Compound & Symmetry & Case & Method & Remark & Result \\
\hline
C10H14F6N2O4Mn2 & P-1 & - & ML-r2SCAN+rVV10 & - & CBM effective mass 10.6 m_0 \\
C2/c LaNbO4(010) on P63/mmc LaSeF(10-12), fit 2 & - & - & ML-r2SCAN+rVV10 with HSE06 band edges & - & valence-band offset (LaNbO4 minus LaSeF) -2.53 eV \\
CaWO4 & I4_1/amd & native W interstitial & ML-r2SCAN with HSE06 band edges & further charges may be stable & trap level E_t − E_v (+1/0) 4.16 eV \\
YbSi2 (11-20) (P6/mmm) on an Ag (111) (Fm-3m) substrate, fit 2 & - & - & ML-r2SCAN+rVV10 & this method failed a lab check & separation work 1.74 J/m² \\
CuRuF6 & R3 & - & ML-r²SCAN & - & formation enthalpy -1.90 eV/atom \\
Ba4Cu3ScO9 & Pm-3n & - & ML-HSE06 & - & estimated E_g 0.00 eV \\
two-layer ScCl3 slab & - & - & ML-r2SCAN+rVV10 & this method failed a lab check & interfacial work of separation 0.162 J/m² \\
Mg2Mo3O8 & R3 & - & ML-r²SCAN & - & modulus of rigidity 73 GPa \\
Pb3Mn2O8 & R-3m & Pb and Mn on each other's sites, charge: 0 & ML-r2SCAN+U & - & close anti-site pair energy 2.23 eV \\
amorphous SiO2/HfO2 with an oxide layer of 50% Ac and 50% Sn & - & - & ML-r²SCAN & a learned potential made the glass; this method failed a lab check; the HfO2 is largely crystalline & threshold voltage shift -0.401 V \\
CaSc5Al3Ga3Ag2 & P6/mmm & (21-31) surface plane & ML-r²SCAN & - & CO adsorption energy (r2SCAN) -2.33 eV \\
Mn2BeAs2 & P42/nmc & - & ML-r²SCAN & - & bulk modulus 65 GPa \\